{"compound": "a-AsTeSe (atomic ratio As:Te:Se = 44:47:9)", "method": "ML-r2SCAN+D3", "remark": "a learned potential made the glass", "formation energy per atom [eV atom⁻¹]": 0.11}
{"compound": "a-Ti13.5Si8.1Y7.4Ta4.7O66.2", "method": "ML-DFT (r2SCAN)", "remark": "a learned potential made the glass", "formation energy per atom [eV atom⁻¹]": -3.13}
{"compound": "amorphous Si14Ge12Te58Ga16", "method": "ML-r2SCAN+D3", "remark": "a learned potential made the glass", "formation energy per atom [eV atom⁻¹]": -0.09}
{"compound": "a-Si34.6Sr1.4O50.5N13.4", "method": "ML-DFT (r2SCAN)", "remark": "a learned potential made the glass", "formation energy per atom [eV atom⁻¹]": -2.45}